Properties predicted by machine learning for possibly hypothetical materials

ML-r2SCAN+rVV10 predicts that a bilayer of NiS2 (remark: this method failed a lab check) has a work of separation of 0.448 J/m².

ML-r2SCAN+rVV10 predicts that a bilayer of Au2Ge (remark: this method failed a lab check) has a work of separation of 0.445 J/m².

ML-r2SCAN+rVV10 gives a bilayer of BiSbS3 (remark: this method failed a lab check) a work of separation of 0.276 J/m².

ML-r2SCAN+rVV10 gives a bilayer of CuGa2NH2Br (remark: this method failed a lab check) a work of separation of 0.305 J/m².

ML-r2SCAN+rVV10 predicts that a bilayer of WSe2 (remark: this method failed a lab check) has a work of separation of 0.350 J/m².

ML-r2SCAN+rVV10 predicts that a bilayer of Sn2AsBr2 (remark: this method failed a lab check) has a work of separation of 0.266 J/m².

ML-r2SCAN+rVV10 gives a bilayer of MgSe2 (remark: this method failed a lab check) a work of separation of 0.295 J/m².

ML-r2SCAN+rVV10 gives a bilayer of ZrAgSe4 (remark: this method failed a lab check) a work of separation of 0.356 J/m².

ML-r2SCAN+rVV10 gives a bilayer of Ir2Hf5 (remark: this method failed a lab check) a work of separation of 0.409 J/m².

ML-r2SCAN+rVV10 predicts that a bilayer of ThNBr (remark: this method failed a lab check) has a work of separation of 0.368 J/m².

ML-r2SCAN+rVV10 gives a bilayer of ZrTeS (remark: this method failed a lab check) a work of separation of 0.283 J/m².

ML-r2SCAN+rVV10 predicts that a bilayer of TaRhSe4 (remark: this method failed a lab check) has a work of separation of 0.341 J/m².

ML-r2SCAN+rVV10 predicts that bilayer TaRuTe4 (remark: this method failed a lab check) has a work of separation of 0.365 J/m².

ML-r2SCAN+rVV10 predicts that bilayer ZrBiS (remark: this method failed a lab check) has a work of separation of 0.394 J/m².

ML-r2SCAN+rVV10 predicts that a bilayer of Na2Pt(OH)6 (remark: this method failed a lab check) has a work of separation of 0.620 J/m².

ML-r2SCAN+rVV10 gives bilayer TiNbS4 (remark: this method failed a lab check) a work of separation of 0.349 J/m².

ML-r2SCAN+rVV10 gives bilayer VCl3 (remark: this method failed a lab check) a work of separation of 0.199 J/m².

ML-r2SCAN+rVV10 predicts that a bilayer of SnPHO3 (remark: this method failed a lab check) has a work of separation of 0.320 J/m².

ML-r2SCAN+rVV10 gives bilayer Nb3RhSe8 (remark: this method failed a lab check) a work of separation of 0.356 J/m².

ML-r2SCAN+rVV10 gives bilayer Cu2WSe4 (remark: this method failed a lab check) a work of separation of 0.308 J/m².

ML-r2SCAN+rVV10 gives bilayer TaOsTe4 (remark: this method failed a lab check) a work of separation of 0.364 J/m².

ML-r2SCAN+rVV10 gives a bilayer of Zr2S (remark: this method failed a lab check) a work of separation of 0.441 J/m².

ML-r2SCAN+rVV10 gives a bilayer of MnSe2 (remark: this method failed a lab check) a work of separation of 0.316 J/m².

ML-r2SCAN+rVV10 predicts that a bilayer of PdSeO3(H2O) (remark: this method failed a lab check) has a work of separation of 0.488 J/m².

ML-r2SCAN+rVV10 predicts that a bilayer of VNi2Te3 (remark: this method failed a lab check) has a work of separation of 0.357 J/m².

ML-r2SCAN+rVV10 gives a bilayer of SbAsS3 (remark: this method failed a lab check) a work of separation of 0.288 J/m².

ML-r2SCAN+rVV10 gives a bilayer of Li3TeO3(OH) (remark: this method failed a lab check) a work of separation of 0.290 J/m².

ML-r2SCAN+rVV10 gives a bilayer of SbAsO3 (remark: this method failed a lab check) a work of separation of 0.358 J/m².

ML-r2SCAN+rVV10 gives a bilayer of LaBr2 (remark: this method failed a lab check) a work of separation of 0.201 J/m².

ML-r2SCAN+rVV10 gives a bilayer of GaGeAs (remark: this method failed a lab check) a work of separation of 0.328 J/m².

ML-r2SCAN+rVV10 gives a bilayer of TaO2Br (remark: this method failed a lab check) a work of separation of 0.263 J/m².

ML-r2SCAN+rVV10 gives bilayer Mn2As2Se5 (remark: this method failed a lab check) a work of separation of 0.325 J/m².